Surrogate-model predictions

compound  system  method  remark  transition level above valence band (+3/+1) [eV]
monoclinic HfO2  substitutional selenium on the oxygen sublattice paired with yttrium on the hafnium site  ML-predicted HSE06  shallow levels aren't counted  1.41